Estimates from a network trained on simulations for known or invented materials (not first-principles results).

We ran ML-r2SCAN+rVV10 on SrSe(100) (Fm-3m)/NbGa3(112) (I4/mmm), coincidence cell 2 (remark: this method failed a lab check) and found that its work of separation (WoS) is 0.8 J/m².
We ran ML-r2SCAN on amorphous Al49La28Ir23 oxynitride with 32% N (remark: a learned potential made the glass) and found that its ε_s is 17.
When the Li_Be defect in Be2MoO4(TeO3) (P2_1) is calculated with ML-r2SCAN with HSE06 band edges (remark: further charges may be stable), the (1+/0) CTL above the VBM is 0.9 eV.
We ran ML-RPBE on the (001) face of Y2GeAs3 (Pmmm) and found that its N adsorption energy (RPBE) is 0.5 eV.
When HfTa2SbTe6 (Fmm2) is calculated with ML-r2SCAN+rVV10, the bulk elastic modulus is 66 GPa.
We ran ML-r2SCAN on the (001) face of Ti2Nb4Ge5 (Ibam) and found that its E_surf is 1.8 J/m².
When the (021) face of La2Ag2Bi3 (Cmcm) is calculated with ML-r2SCAN, the H2O adsorption energy (r2SCAN) is -0.9 eV.
We ran ML-r2SCAN+rVV10 with HSE06 band edges on a Rh(110) contact to ML TiS3 (remark: this method failed a lab check) and found that its electron barrier height is 0.2 eV.
When SrB2O4 (C2/m) is calculated with ML-HSE06, the predicted band gap E_g is 6.9 eV.
When aluminum-germanium-sulfur glass (12 at.% Al, 26 at.% Ge and 62 at.% S) is calculated with ML-r2SCAN+D3 (remark: a learned potential made the glass), the formation energy E_f is -0.5 eV per atom.
We ran ML-HSE06+SOC on the junction between Ga0.8125Al0.1875Sb and Ga0.0625Al0.9375As, (001) orientation, at the in-plane lattice constant of GaAs (remark: this method failed a lab check) and found that its conduction band discontinuity ΔE_c (positive if higher in Al0.9375Ga0.0625As) is 0.0 eV.
When Ca2VSe4Br (Pbcm) (at 300 K) is calculated with ML-r2SCAN, the κ_lat without phonon-isotope scattering is 0.7 W m⁻¹ K⁻¹.